# Output of a DFT surrogate for real and hypothetical materials

ZrNb<sub>2</sub>Al<sub>4</sub>(103) slab (I4/mmm) by ML-GGA-PBEsol -> work function 4.00 eV
NbCoTe<sub>2</sub> (2L) by ML-r²SCAN+rVV10 (remark: this method failed a lab check) -> W<sub>sep</sub> 0.372 J/m²
CaMg<sub>2</sub>Zr<sub>2</sub> (I4/mmm) by ML-r²SCAN -> predicted band gap E<sub>g</sub> 0.00 eV
VPd2 on O-terminated diamond(110) by ML-r²SCAN with HSE06 band edges (remark: this method failed a lab check) -> n-type Schottky barrier 3.19 eV